Estimated by a model fitted to DFT

Formula & Case & Theory & Remark & Result \\
\hline
rhombohedral LaAlO3 & complex of one Sn atom in place of a host Al atom and F at a site normally held by O at nearest-neighbour separation & ML-estimated HSE06 & shallow levels aren't counted & +2/+1 thermodynamic level (from VBM) 4.58 eV \\
rutile SnO2 & As on O's site next to Sb on Sn's site & surrogate HSE06 & shallow levels aren't counted & position of the +1/0 level above the VBM 1.73 eV \\